Values estimated by a neural network for materials that may not exist (not simulated directly):

Calculations on a graphite contact to 1L MoTe2 with ML-r2SCAN+rVV10 with HSE06 band edges (remark: this method failed a lab check) yield a φBn of 0.85 eV.
With ML-r2SCAN+rVV10 with HSE06 band edges, we obtain for a ZrC(100) contact to 1L BiOBr (remark: this method failed a lab check) a φBn of -0.47 eV.
Calculations on a Mo(110) contact to 1L α-In2Se3 (tetrahedral In down) with ML-r2SCAN+rVV10 with HSE06 band edges (remark: this method failed a lab check) yield a φBn of 0.50 eV.
Calculations on a Cd(10-10) contact to 1L Sb2Te3 with ML-r2SCAN+rVV10 with HSE06 band edges (remark: this method failed a lab check) yield a φBn of -0.24 eV.
Calculations on a ZrN(100) contact to 1L antimonene with ML-r2SCAN+rVV10 with HSE06 band edges (remark: this method failed a lab check) yield a φBn of 0.52 eV.
Calculations on an IrO2(110) contact to 1L arsenene with ML-r2SCAN+rVV10 with HSE06 band edges (remark: this method failed a lab check) yield a φBn of 0.66 eV.
Calculations on a ZrTe2 contact to 1L ZrS3 with ML-r2SCAN+rVV10 with HSE06 band edges (remark: this method failed a lab check) yield a φBn of 0.36 eV.
With ML-r2SCAN+rVV10 with HSE06 band edges, we obtain for monolayer ZrS2 on Y(0001) (remark: this method failed a lab check) a φBn of 0.44 eV.
With ML-r2SCAN+rVV10 with HSE06 band edges, we obtain for monolayer MoSSe (Se side down) on Pb(111) (remark: this method failed a lab check) a φBn of 0.60 eV.
With ML-r2SCAN+rVV10 with HSE06 band edges, we obtain for an AuIn2(111) contact to 1L BiOBr (remark: this method failed a lab check) a φBn of -0.41 eV.
With ML-r2SCAN+rVV10 with HSE06 band edges, we obtain for a Mg(0001) contact to 1L BiOCl (remark: this method failed a lab check) a φBn of -0.46 eV.
Calculations on an In(001) contact to 1L MoSSe (S side down) with ML-r2SCAN+rVV10 with HSE06 band edges (remark: this method failed a lab check) yield a φBn of 0.26 eV.
Calculations on monolayer MoTe2 on Pb(111) with ML-r2SCAN+rVV10 with HSE06 band edges (remark: this method failed a lab check) yield a φBn of 0.44 eV.
Calculations on a Pt3Sn(111) contact to 1L MoSi2N4 with ML-r2SCAN+rVV10 with HSE06 band edges (remark: this method failed a lab check) yield a φBn of 0.95 eV.
With ML-r2SCAN+rVV10 with HSE06 band edges, we obtain for monolayer BiOBr on Rh(100) (remark: this method failed a lab check) a φBn of -0.38 eV.
Calculations on monolayer InSe on RuAl(110) with ML-r2SCAN+rVV10 with HSE06 band edges (remark: this method failed a lab check) yield a φBn of 0.84 eV.
Calculations on a RuAl(110) contact to 1L WSSe (S side down) with ML-r2SCAN+rVV10 with HSE06 band edges (remark: this method failed a lab check) yield a φBn of 0.70 eV.
Calculations on monolayer MoSSe (S side down) on Td-WTe2 with ML-r2SCAN+rVV10 with HSE06 band edges (remark: this method failed a lab check) yield a φBn of 0.33 eV.
Calculations on monolayer SnS2 on CoSi2(111) with ML-r2SCAN+rVV10 with HSE06 band edges (remark: this method failed a lab check) yield a φBn of 0.15 eV.
Calculations on a PdTe2 contact to 1L MoTe2 with ML-r2SCAN+rVV10 with HSE06 band edges (remark: this method failed a lab check) yield a φBn of 0.84 eV.
With ML-r2SCAN+rVV10 with HSE06 band edges, we obtain for a TiTe2 contact to 1L InSe (remark: this method failed a lab check) a φBn of 0.92 eV.
Calculations on monolayer h-BN on NbC(100) with ML-r2SCAN+rVV10 with HSE06 band edges (remark: this method failed a lab check) yield a φBn of 2.13 eV.
With ML-r2SCAN+rVV10 with HSE06 band edges, we obtain for an IrO2(110) contact to 1L MoSi2N4 (remark: this method failed a lab check) a φBn of 1.63 eV.
Calculations on a Cd(10-10) contact to 1L MoS2 with ML-r2SCAN+rVV10 with HSE06 band edges (remark: this method failed a lab check) yield a φBn of 0.35 eV.
Calculations on a Cd(10-10) contact to 1L ZrSe2 with ML-r2SCAN+rVV10 with HSE06 band edges (remark: this method failed a lab check) yield a φBn of 0.23 eV.
With ML-r2SCAN+rVV10 with HSE06 band edges, we obtain for a Sb(01-12) contact to 1L PtTe2 (remark: this method failed a lab check) a φBn of 0.56 eV.
With ML-r2SCAN+rVV10 with HSE06 band edges, we obtain for a Ga(010) contact to 1L SnSe (remark: this method failed a lab check) a φBn of 0.71 eV.
With ML-r2SCAN+rVV10 with HSE06 band edges, we obtain for monolayer antimonene on TaN(110) (remark: this method failed a lab check) a φBn of 0.89 eV.
Calculations on a TaN(100) contact to 1L ZrS2 with ML-r2SCAN+rVV10 with HSE06 band edges (remark: this method failed a lab check) yield a φBn of 0.36 eV.
Calculations on a CuZn(110) contact to 1L MoTe2 with ML-r2SCAN+rVV10 with HSE06 band edges (remark: this method failed a lab check) yield a φBn of 0.49 eV.
With ML-r2SCAN+rVV10 with HSE06 band edges, we obtain for a NbC(100) contact to 1L PtS2 (remark: this method failed a lab check) a φBn of 0.70 eV.
Calculations on a Re(10-10) contact to 1L BiOBr with ML-r2SCAN+rVV10 with HSE06 band edges (remark: this method failed a lab check) yield a φBn of -0.48 eV.